Estimates, from a fitted model

# ML-estimated high-frequency dielectric constant; ML-estimated enthalpy of formation from the elements [eV/atom]
Nb2Si3O11, 3.23 -3.0
SrMn7S12, 8.6 -1.0
ScCl2.98Br0.02, 3.29 -2.4
Tl3GaMoO6, 4.39 -1.6
FeH2F5, 2.23 -2.1
Sn2Sb2Te4Se, 37.3 -0.27
CsLuO2, 3.73 -3.0
FeTe2Ga, 11.0 -0.32
Zn3InP3, 11.2 -0.34
Cd0.95Zn0.05O, 5.2 -1.3
Cs4CeCl8, 2.59 -2.3
Y2CN2O2, 3.70 -2.4
K0.94Cs0.06ZnF3, 2.15 -2.9
BaAg2SnSe3S, 6.7 -0.8
AsCr2S4, 9.1 -0.67
Gd2Ni0.52Cu0.48O4, 5.2 -3.0